Estimates for ideal, clean interfaces

* cubic ZrW2(100)/cubic BeTe(100): ML-r2SCAN+rVV10 (remark: this method failed a lab check: work of separation) ideal work of separation 3.04 J/m^2
* P4/mmm CoPt(100) on P-3m1 CaO2H2(0001): ML-r2SCAN+rVV10 (remark: this method failed a lab check: work of separation) ideal work of separation 0.62 J/m^2
* Fm-3m AgBr(110) on R-3m RbTbS2(10-14): ML-r2SCAN+rVV10 ideal work of separation 0.78 J/m^2
* hexagonal PdTe(10-10)/orthorhombic SrSnO3(001): ML-r2SCAN+rVV10 (remark: this method failed a lab check: work of separation) ideal work of separation 0.57 J/m^2
* Fm-3m InTe(111) on P6/mmm ZrB2(10-11): ML-r2SCAN+rVV10 ideal work of separation 1.39 J/m^2
* cubic Li(110)/hexagonal ZrTe(10-10): ML-r2SCAN+rVV10 ideal work of separation 1.37 J/m^2
* tetragonal NbP(101)/cubic Tl2PtCl6(111): ML-r2SCAN+rVV10 (remark: this method failed a lab check: work of separation) ideal work of separation 1.47 J/m^2
* P63/mmc Re(0001) on R3m InSe(0001): ML-r2SCAN+rVV10 (remark: this method failed a lab check: work of separation) ideal work of separation 1.01 J/m^2